ML-r²SCAN+rVV10 gives monolayer HfSe2 on TaS2 a work per unit area to rigidly separate the interface of 0.26 J/m2.